Estimates, from a fitted model

# ML-estimated band gap [eV]; ML-estimated volume per atom [Å³/atom]; ML-estimated dielectric constant
K2SrSiS4 = 4.16 25.9 9.1
RbCl<sub>3</sub> = 3.30 29.8 5.6
CdTmRbTe<sub>3</sub> = 1.78 34.9 12.2
Sr<sub>3</sub>Pr<sub>4</sub>GePdSe<sub>12</sub> = 1.36 26.1 19.1
Mg<sub>3</sub>K<sub>2</sub>Se<sub>4</sub> = 3.56 27.4 9.0
Tl<sub>0.2</sub>In<sub>0.8</sub>Br (Cmcm, #63) = 2.12 32.7 35.0
Cu<sub>0.61</sub>Al<sub>1.808</sub>B<sub>0.452</sub>O<sub>4</sub> = 3.42 10.08 7.7
Cd<sub>2</sub>SrCl<sub>6</sub> = 5.62 26.4 8.0
NdCsGeS<sub>4</sub> (P2<sub>1</sub>2<sub>1</sub>2<sub>1</sub>, #19) = 3.27 27.9 11.3
FeTlSbSe<sub>3</sub> (P2<sub>1</sub>/c, #14) = 0.71 26.4 29.2
EuSiAgS<sub>4</sub> = 1.91 21.9 11.8
Ag<sub>2</sub>ZnSiO<sub>3.8</sub>N<sub>0.2</sub> (Pc, #7) = 2.64 13.06 9.1
Cu<sub>1.84</sub>Ni<sub>0.16</sub>O = 2.41 12.55 7.7
HoCr<sub>0.07</sub>Fe<sub>0.93</sub>O<sub>3</sub> (Pnma, #62) = 2.06 11.25 26.3
O<sub>3</sub>Rb<sub>3</sub>Sb = 3.56 23.7 7.6
Si2BiHO6 (P4mm, tetragonal) = 4.16 12.18 11.4
RbPb<sub>0.82</sub>Sn<sub>0.18</sub>I<sub>3</sub> = 1.62 44.2 21.6
Cu0.95Rb0.05TiS3 = 0.54 18.58 29.0
KAlTe2 = 2.66 32.5 9.6
GeS<sub>4</sub>Sc<sub>2</sub> (Pnma, #62) = 1.84 21.1 22.3
BaLi2GeTe4 (I-42m) = 1.19 31.0 11.8
ZnSc2S1.58Se2.42 = 1.59 22.5 14.4
HfSeO = 2.48 16.52 17.5
Hg<sub>3</sub>In<sub>2</sub>S<sub>6</sub> = 2.06 24.5 18.5
CuS1.786Se0.114 = 1.19 16.93 11.3
LaTb2SbPtS9 = 1.45 22.3 18.4
K0.02Li0.98H8N3 = 5.20 7.98 5.4
F = 6.13 15.15 2.82
Ge<sub>0.9</sub>Sn<sub>0.1</sub>Sb<sub>2</sub>Te<sub>4</sub> = 0.39 30.5 352
Mg<sub>3</sub>As<sub>0.06</sub>P<sub>1.94</sub>O<sub>8</sub> = 7.52 11.85 5.8
Co0.03In0.97GaSb2 (F-43m) = 0.38 31.0 16.4
MoMg<sub>3</sub>P<sub>4</sub> = 1.31 20.4 12.9